Neural-network predictions for possibly hypothetical materials (not calculations).

Sc<sub>3</sub>SeTe<sub>2</sub>(100) slab in I4/mmm
functional: ML-r²SCAN+rVV10
work function: 3.25 eV

La3RhIr2Sn3 in P-62m
functional: ML-r²SCAN
shear modulus: 38.9 GPa

HgK<sub>6</sub>O<sub>4</sub>(11-20) slab in P6<sub>3</sub>mc, from the bulk band edges
functional: ML-HSE
ionization potential: 2.65 eV

film of cubic NaBr (100) on orthorhombic NiSi (001), fit 4
functional: ML-r²SCAN+rVV10
remark: this method failed a lab check
work of separation: 0.46 J/m²

AlAsP (P fraction 0.875)/In<sub>0.25</sub>Al<sub>0.375</sub>Ga<sub>0.375</sub>As<sub>0.375</sub>P<sub>0.625</sub> heterojunction, coherently strained to (001)-oriented Al<sub>0.6875</sub>Ga<sub>0.3125</sub>As
functional: ML-HSE06 + SOC
remark: this method failed a lab check
electron barrier from the first layer into the second: 0.52 eV

C<sub>2</sub>Co<sub>3</sub>Fe<sub>2</sub>GeSc in Immm
functional: ML-r²SCAN
plasma frequency: 1.96 eV

amorphous Hf61Ag30Si9 oxide
functional: ML-r²SCAN
remark: a learned potential made the glass
static dielectric constant: 17.6

interface between crystalline TaZr and a-HfO<sub>2</sub>
functional: ML-r²SCAN
remark: a learned potential made the glass; this method failed a lab check
effective work function: 3.60 eV